Surrogate-model predictions

Formula & Method & Remark & Work of separation [J/m2] \\
\hline
P4132 Nb3Al2C(110) on Im-3m Li(110) & ML-r2SCAN+rVV10 & - & 2.2 \\
P63/mmc Co(10-10) on Fd-3m Si(100) & ML-r2SCAN+rVV10 & this method failed a lab check: work of separation & 3.7 \\
Pm-3m NiAl(110) on P63/mmc Al5C3N(0001) & ML-r2SCAN+rVV10 & this method failed a lab check: work of separation & 1.2 \\
cubic ScPt3(100) on a hexagonal Zr3Al3C5(0001) substrate & ML-r2SCAN+rVV10 & - & 4.2 \\
B27-TiB(101) on a ZrSi2-type HfGe2(010) substrate & ML-r2SCAN+rVV10 & - & 3.9 \\
cubic TmAu(111) on a cubic InP(111)A substrate & ML-r2SCAN+rVV10 & this method failed a lab check: work of separation & 2.4 \\
CuAu(101) on top of NaTaO3(001) & ML-r2SCAN+rVV10 & this method failed a lab check: a work of adhesion's change between two substrates & 0.7 \\
FeB-type ZrGe(110) on a C49 ZrSi2(021) substrate & ML-r2SCAN+rVV10 & - & 2.4 \\